| compound | symmetry | method | result |
|---|---|---|---|
| tetragonal HfZr₂GeO₈ | #121 | ML-HSE06 | electronic permittivity 4.4 |
| monoclinic Ni₂Si(V₂O₇)₂ | #15 | ML-HSE06 | electronic permittivity 4.0 |
| trigonal Li₃La₄MnCu₃S₁₀ | #164 | ML-HSE06 | electronic permittivity 6.3 |
| DyZnSbO | P4/nmm | ML-r2SCAN | electronic permittivity by r2SCAN 10 |
| HgMg7Te8 | F-43m | ML-r2SCAN | electronic permittivity by r2SCAN 5.7 |
| tetragonal MnZrSnO₆ | #102 | ML-HSE06 | electronic permittivity 5.2 |
| monoclinic Mn₃Fe₂SiCl₂O₅F₃ | #8 | ML-HSE06 | electronic permittivity 2.9 |
| rhombohedral Ba₃CoLuO₆ | #167 | ML-r2SCAN | electronic permittivity 4.7 |
| MgAlON | Pca21 | ML-HSE06 | electronic permittivity 3.4 |
| ZnCdTeSe | R3m | ML-HSE06 | electronic permittivity 6.7 |
| orthorhombic Mn₃ZnCu₂Se₂O₄ | #51 | ML-r2SCAN | electronic permittivity by r2SCAN 7.5 |
| rhombohedral MgIn₂TiO₆ | #146 | ML-HSE06 | electronic permittivity 4.2 |
| monoclinic Na₂Cu₂ThS₄ | #12 | ML-r²SCANh | electronic permittivity 5.3 |
| orthorhombic LaAsS₃ | #40 | ML-HSE06 | electronic permittivity 5.9 |
| Ga2GeO5 | Pnma | ML-r2SCAN | electronic permittivity by r2SCAN 3.6 |
| YScTe2Se2 | P-1 | ML-HSE06 | electronic permittivity 10 |